Properties predicted by machine learning for possibly hypothetical materials:

Ca8As5W9Se13 (space group P2/c) by ML-PBEsol with spin–orbit coupling → phonon-limited resistivity at 300 K 102 μΩ cm